ML-r²SCAN+rVV10 gives C$_4$H$_4$CoN$_{10}$ (Pbcn, orthorhombic) a predicted E$_g$^dir of 1.27 eV. ML-HSE06 gives CsNbO$_2$ (P$\bar{3}$1m, trigonal) a predicted E$_g$^dir of 1.51 eV. ML-r²SCAN+U+rVV10 predicts that Tm$_2$MnBi$_2$Te$_7$ (P1, triclinic) (remark: 4f levels left out) has a predicted E$_g$^dir of 1.19 eV. ML-r2SCAN gives KAsClF$_3$ (Pbca, orthorhombic) a predicted E$_g$^dir of 5.31 eV. ML-r²SCAN+rVV10 gives YBi3As4Se9S3 (P21/c) a predicted E$_g$^dir of 1.08 eV. ML-r2SCAN gives Cs$_2$RbNa$_3$F$_6$ (C2/m, monoclinic) a predicted E$_g$^dir of 6.58 eV. ML-r²SCAN+U+rVV10 gives LiMgBO$_3$ (P$\bar{6}$, hexagonal) a predicted E$_g$^dir of 5.43 eV. ML-r²SCAN+U gives Ca$_2$CoRuO$_6$ (P$\bar{1}$, triclinic) a predicted E$_g$^dir of 0.95 eV. ML-HSE06 gives LiEuBr$_3$ (Cmcm, orthorhombic) a predicted E$_g$^dir of 3.35 eV. ML-r2SCAN gives GdLaTeO₆ (P3̄1c) a predicted E$_g$^dir of 4.08 eV. ML-r²SCAN+rVV10 gives SbS$_2$ (P2$_1$, monoclinic) a predicted E$_g$^dir of 1.27 eV. ML-HSE06 predicts that PbGeIr2O6 (P63/m) has a predicted E$_g$^dir of 1.98 eV. ML-r2SCAN gives BeZn$_3$S$_4$ (P2, monoclinic) a predicted E$_g$^dir of 3.30 eV. ML-HSE06 predicts that ThPu$_3$O$_8$ (Pm$\bar{3}$m, cubic) has a predicted E$_g$^dir of 2.98 eV. ML-HSEsol gives Fr₂LiSbCl₆ (Fm3̄m) a predicted E$_g$^dir of 4.18 eV. ML-r2SCAN gives Mn2O7 (P-1) a predicted E$_g$^dir of 1.00 eV.